Note: every value here is a machine-learned estimate of the named method's result; none was calculated or measured. Some random noise has been added.

Q: What is the ML-HSE06 binding energy E_b (neutral defects, positive = bound) for a pair made of substitutional As on the O site and a vanadium interstitial defect in alpha-quartz SiO2? A: 5.14 eV.
Method: ML-HSE06; property: pairing energy (neutral pair from neutral constituents, positive means attraction); structure: P on O's site next to interstitial Al in Cu2O (Pn-3m); value: 1.9 eV.
The binding energy (positive if they attract) (between neutral defects) that ML-HSE06 assigns to the Se(O)–Ni(Y) complex in cubic yttrium(III) oxide (Ia-3) is about 2.1 eV.
The association energy (neutral pair from neutral constituents, positive if bound) obtained with ML-HSE06 for Sb_B–Va_As in cubic BAs is 5.2 eV.
The ML-HSE06 data give the pair dissociation energy (energy needed to split the neutral pair into isolated neutral defects) for the tungsten adatom adjacent to an extra carbon atom on the monolayer in ML tungsten disulfide as about 0.3 eV.
ML-HSE06 binding energy of the complex (neutral pair from neutral constituents, positive if bound) for a pair made of a Ga-on-Si substitution and a vanadium interstitial defect in alpha-quartz SiO$_2$: about 7.1 eV.
Result for arsenic occupying one Mo site paired with an adsorbed copper atom at nearest-neighbour distance in ML molybdenum ditelluride, ML-HSE06 level, neutral binding energy (referenced to the two isolated neutral defects, positive if pairing is favoured): 2.4 eV.
The binding energy Eb (neutral pair from neutral constituents, > 0 is attractive) that ML-HSE06 assigns to the (O(Te) + Sr(Cd)) complex in CdTe (cadmium telluride) is about 1.0 eV.
In the case of a ruthenium interstitial paired with a zirconium interstitial in zinc-blende ZnSe (F-43m, No. 216), the binding energy (positive if they attract) (between neutral defects) from ML-HSE06 is 2.4 eV.
The ML-HSE06 functional places the binding energy Eb (positive if bound) for neutral defects for the P-P pair (P_Y–P_Y) in C-type Y2O3 at about 2.0 eV.
For the Cd(Sr)–Na(i) center in antiferrodistortive O3SrTi, the ML-HSE06 E_b (neutral pair from neutral constituents, energy cost of separating the pair) is about 1.9 eV.
The short answer is that the ML-HSE06 Eb (positive = bound) for neutral defects for the chlorine-silver pair (Cl_O–Agᵢ) in monoclinic Ga₂O₃ is about -0.7 eV.
Q: What is the ML-HSE06 binding energy (energy released when two neutral defects form a neutral pair) for the silicon-on-Mo substitution next to tin occupying one Te site in ML molybdenum ditelluride? A: 1.1 eV.
The binding energy (separated minus paired, all defects neutral) obtained with ML-HSE06 for a pair of adjacent defects in ML molybdenum disulfide comprising an adsorbed chlorine atom and one titanium atom in place of a host Mo atom is 1.0 eV.
ML-HSE06 puts the binding energy for ML molybdenum ditelluride containing sulfur on the Mo sublattice and an added oxygen atom on top of the layer as nearest neighbours (remark: all defects neutral) at 0.5 eV.
For a defect pair of a phosphorus vacancy and niobium at the gallium position (V_P–Nb_Ga) in zinc-blende GaP, ML-HSE06 gives the pair binding energy for neutral defects (isolated defects minus complex) as about 1.7 eV.
The ML-HSE06 number for the binding energy (positive if they attract) (between neutral defects) of a substitutional P impurity at the O site paired with a substitutional Cl impurity at the O site in MgO (No. 225) is 4.18 eV.
Going by ML-HSE06, the pair binding energy (positive = bound) for neutral defects for the Ta(In)–Oᵢ complex in bixbyite In₂O₃ (Ia3̄, cubic) should be 2.49 eV.
